Estimated by a model fitted to DFT

Compound	Method	Remark	Result
tetragonal CoSn$_2$(110) grown on monoclinic Pt$_5$Se$_4$(001)	ML-estimated r2SCAN+rVV10	-	ideal work of separation (W$_{sep}$) 1.23 J/m^2
tetragonal CoGa$_3$(100) grown on rhombohedral AgScO$_2$(01$\bar{1}$2)	ML-estimated r2SCAN+rVV10	this method failed a lab check: work of separation	ideal work of separation (W$_{sep}$) 1.25 J/m^2
tetragonal W$_2$B(101) grown on zircon-type HfSiO$_4$(101)	ML-estimated r2SCAN+rVV10	this method failed a lab check: work of separation	ideal work of separation (W$_{sep}$) 2.01 J/m^2
orthorhombic SnWO$_4$(010) grown on trirutile-type Bi$_2$MgO$_6$(101)	ML-estimated r2SCAN+rVV10	-	ideal work of separation (W$_{sep}$) 2.5 J/m^2
interface between Al(111) and Y$_2$SiO$_5$($\bar{1}$11)	ML-estimated r2SCAN+rVV10	this method failed a lab check: a work of adhesion's change between two substrates	separation work 1.15 J/m^2
MgCu2-type ZrW$_2$(100) grown on B1 NaH(100)	ML-estimated r2SCAN+rVV10	this method failed a lab check: work of separation	ideal work of separation (W$_{sep}$) 1.38 J/m^2
hexagonal Zn(0001) grown on CrVO4-type InVO$_4$(010)	ML-estimated r2SCAN+rVV10	this method failed a lab check: work of separation	ideal work of separation (W$_{sep}$) 0.79 J/m^2
P4/mmm MnPt(101) on Cmcm MgTi2O5(110)	ML-estimated r2SCAN+rVV10	this method failed a lab check: work of separation	ideal work of separation (W$_{sep}$) 1.38 J/m^2
cubic ThN(100) grown on cubic BaSnO$_3$(100)	ML-estimated r2SCAN+rVV10	this method failed a lab check: work of separation	ideal work of separation (W$_{sep}$) 2.96 J/m^2
CuAu(101) on Nb2O5(100) (B-type pentoxide structure)	ML-estimated r2SCAN+rVV10	this method failed a lab check: a work of adhesion's change between two substrates	separation work 0.89 J/m^2
fcc Cu(110) grown on cubic PbF$_2$(110)	ML-estimated r2SCAN+rVV10	this method failed a lab check: work of separation	ideal work of separation (W$_{sep}$) 0.7 J/m^2
hexagonal CdSe(10$\bar{1}$0) grown on trigonal SrMg$_2$N$_2$(0001)	ML-estimated r2SCAN+rVV10	-	ideal work of separation (W$_{sep}$) 0.69 J/m^2